Predictions of a model fitted to DFT (not calculations)

Sr2ScHO3 in P4/nmm by ML-r2SCAN meta-GGA → hole mass 2.26 m_e
BaFCl in P21/m by ML-r2SCAN meta-GGA → hole mass 3.6 m_e
Cs3PaSe8 in I-42m by ML-r2SCAN+rVV10 → hole mass 1.45 m_e
SrSnSe2 in C2/m by ML-r2SCAN+rVV10 → hole mass 0.274 m_e
Sr8Cl2O11 in P21/c by ML-r2SCAN+rVV10 → hole mass 5.8 m_e
Mg2TaLuO6 in P21/m by ML-r2SCAN+U → hole mass 2.50 m_e
Sr2MoO4 in Pccn by ML-r2SCAN meta-GGA → hole mass 2.62 m_e
CsNaHgTe2 in Cmmm by ML-r2SCAN+rVV10 → hole mass 0.93 m_e
Ca2SnTe3 in Immm by ML-r2SCAN+rVV10 → hole mass 0.296 m_e
K2Zn3H8 in P21/c by ML-r2SCAN meta-GGA → hole mass 1.69 m_e
Cs3Rb5Be4Br16 in P1 by ML-r2SCAN+rVV10 → hole mass 9.6 m_e
CuAlSi2O6 in C2/c by ML-r2SCAN meta-GGA → hole mass 12.4 m_e
C14H12O8S4 in P-1 by ML-r2SCAN+rVV10 → hole mass 3.9 m_e
Fr2Re2SnTe4Cl30 in P-1 by ML-r2SCAN+rVV10 → hole mass 16.8 m_e
K2NaPaSe4 in P2/m by ML-r2SCAN+rVV10 → hole mass 1.66 m_e
AgBO2 (silver metaborate) in R-3c by ML-r2SCAN meta-GGA → hole mass 3.00 m_e